These calculated values have been blurred a little, so none is exact

{"formula": "monoclinic hafnium oxide", "sg": "P2₁/c", "case": "La–Mg defect pair (LaHf–MgHf)", "xc": "approximate DFT-HSE06", "remark": "the host may rearrange around La_Hf–Mg_Hf(-1)", "pairing energy (La_Hf⁻ + Mg_Hf⁰ ⇌ (La_Hf-Mg_Hf)⁻, positive if bound) [eV]": 0.96}